| Compound | Space group | Functional | Plasma frequency [eV] |
|---|---|---|---|
| ZrNbGa₄ | F4̄3m, no. 216 | ML-r²SCAN | 4.07 |
| NbPd₅Pt₆ | Cmmm, no. 65 | ML-r²SCAN | 4.41 |